Estimates, from a fitted model

For each compound: ML-estimated static dielectric constant ε_s; ML-estimated band gap [electronvolts]
O7Rb2SrTa2 [Cmcm], 32.4 3.87
LaTa2CuO7Br, 27.0 2.16
TbHW2O8, 12.0 4.17
MgO9Sr3Ta2, 27.4 4.49
Br10K4PdRu, 7.7 1.41
Ni0.7Sr0.3MnO3, 17.0 1.34
Ca4ErB1.2Ga1.8O10, 12.0 5.39
FeMgMn2O6, 16.5 1.46